Surrogate-model predictions

One C atom in an interstitial position and a single Nb atom replacing Hf side by side in HfO2 [Pca21] was studied in surrogate HSE06 (remark: shallow levels aren't counted), where its transition level above valence band (-2/-3) equals 4.88 eV.